# Neural-network predictions for possibly hypothetical materials (not simulated directly)

[ML-r2SCAN meta-GGA] BaCa7Ag32Ir8 (space group No. 63): plasma frequency = 3.11 eV
[ML-r2SCAN meta-GGA] Ca2Ni3Au4 (space group Fmmm): plasma frequency = 3.61 eV
[ML-r2SCAN meta-GGA] La2NiGe2 (space group No. 12): plasma frequency = 1.97 eV
[ML-r2SCAN meta-GGA] V63WN64 (space group No. 225): plasma frequency = 2.65 eV